RT ML-estimated lattice parameter a of GeSb0.3Tl1.7Te4 (R-3m): 10.18 Å

RT ML-estimated lattice parameter a of As0.52Sb0.48Cr (P63/mmc): 3.927 Å

RT ML-estimated lattice parameter a of Li7MnTa4 (P-43n, cubic): 8.51 Å

RT ML-estimated lattice parameter a of Zr3HGa (Pm-3m, cubic): 4.731 Å